# Surrogate-model predictions for possibly hypothetical materials

[ML-HSE06] triclinic Li3Ga5Po2Te8Au2 [P-1], Au vacancy defect (remark: further charges may be stable): transition level above valence band (0/-1) = 0.10 eV
[ML-r²SCAN with HSE06 band edges] hexagonal BaO (barium oxide) [P6_3/mmc], Sr-on-Ba substitution (remark: further charges may be stable): transition level above valence band (0/-1) = 3.87 eV
[ML-HSE06] trigonal Sr3Ga3SbGe2O14 [P321], vanadium-on-Ga substitution (remark: further charges may be stable): transition level above valence band (0/-1) = 4.62 eV
[ML-r²SCAN+rVV10 with HSE06 band edges] tetragonal AgCuZnSnTe4 [I-4], O-on-Te substitution (remark: further charges may be stable): transition level above valence band (0/-1) = 0.51 eV
[ML-DD-RSH-CAM] Al2Mo3O12 [Pbcn], Nb on Mo's site (remark: further charges may be stable): transition level above valence band (0/-1) = 3.09 eV
[ML-r²SCAN with HSE06 band edges] monoclinic ordered CdSiAs0.5P1.5 [C2], P vacancy defect (remark: further charges may be stable): transition level above valence band (0/-1) = 0.91 eV
[ML-HSE06] orthorhombic Lu2WO6 [P2_12_12_1], H interstitial defect (remark: further charges may be stable): transition level above valence band (0/-1) = 4.60 eV
[ML-HSE06] triclinic Sr5Ca4MgTe10 [P-1], Mg vacancy defect (remark: further charges may be stable): transition level above valence band (0/-1) = 0.37 eV
[ML-DD-RSH-CAM] orthorhombic MgSeO4 (magnesium selenate) [Pnma], Li-on-Mg substitution (remark: further charges may be stable): transition level above valence band (0/-1) = 2.82 eV
[ML-HSE06] hexagonal HfS2 (hafnium disulfide) [P6_3/mmc], Ti-on-Hf substitution (remark: further charges may be stable): transition level above valence band (0/-1) = 1.63 eV
[ML-r²SCAN with HSE06 band edges] monoclinic Ba3LaCuAs4 [P2_1/m], P-on-As substitution (remark: further charges may be stable): transition level above valence band (0/-1) = 0.67 eV
[ML-HSE06] triclinic Na8Ti8S31 [P1], S vacancy defect (remark: further charges may be stable): transition level above valence band (0/-1) = 1.59 eV
[ML-r²SCAN+rVV10 with HSE06 band edges] hexagonal ordered W0.5Mo0.5SeS [P-6m2], Nb-on-Mo substitution (remark: further charges may be stable): transition level above valence band (0/-1) = 0.06 eV
[ML-DD-RSH-CAM] trigonal LiCr(SeO3)2 [P3], Cr-on-Li antisite (remark: further charges may be stable): transition level above valence band (0/-1) = 5.14 eV
[ML-HSE06] triclinic TeSe [P1], F-on-Se substitution (remark: further charges may be stable): transition level above valence band (0/-1) = 0.60 eV
[ML-r²SCAN with HSE06 band edges] monoclinic C15H7NO3 [P2_1], Fe-on-N substitution (remark: further charges may be stable): transition level above valence band (0/-1) = 2.12 eV
[ML-r²SCAN with HSE06 band edges] tetragonal ZnBeSe2 [I-42d], Ba-on-Zn substitution (remark: further charges may be stable): transition level above valence band (0/-1) = 3.45 eV
[ML-r²SCAN with HSE06 band edges] tetragonal InPS4 [I-4], Ni-on-In substitution (remark: further charges may be stable): transition level above valence band (0/-1) = 1.19 eV
[ML-DD-RSH-CAM] orthorhombic BaSi6ON8 [Imm2], Sc-on-Ba substitution (remark: further charges may be stable): transition level above valence band (0/-1) = 5.23 eV
[ML-HSE06] cubic Sr3B2Si3O12 [Ia-3d], O vacancy defect (remark: further charges may be stable): transition level above valence band (0/-1) = 6.51 eV
[ML-HSE06] tetragonal Ba2ErV3O11 [P4mm], Ta-on-Er substitution (remark: further charges may be stable; 4f levels left out): transition level above valence band (0/-1) = 4.01 eV
[ML-r²SCAN+rVV10 with HSE06 band edges] Zn2P2S6 [P-1], Ni on P's site (remark: further charges may be stable): transition level above valence band (0/-1) = 1.24 eV
[ML-r²SCAN with HSE06 band edges] Pr5Si2O8(SeO3)3F [P-1], Al on Si's site (remark: further charges may be stable; 4f levels left out): transition level above valence band (0/-1) = 1.19 eV
[ML-HSE06] Na2ZnSiO4 [I-4], Zn on Si's site (remark: further charges may be stable): transition level above valence band (0/-1) = 1.77 eV